hexagonal V4PdGaN2 [P-6m2, hexagonal] was studied in ML-r²SCAN, where its ε_2^inter(1.5 eV) equals 32.6.
Within ML-r²SCAN+rVV10, monoclinic Ca2Pd2Si [C2/c, monoclinic] is found to have a DFT+SOC formation energy of -0.80 eV/atom.
rhombohedral RuSF [R3m, rhombohedral] (at T = 300 K) was studied in ML-r²SCAN+rVV10, where its κ_lat equals 28.7 W/m-K.
Within ML-r²SCAN+rVV10, orthorhombic CaGeSe2 [Pmc2_1, orthorhombic] (at T = 300 K) is found to have a Γ_4ph as a percentage of Γ_total for heat-carrying phonons of 11.2.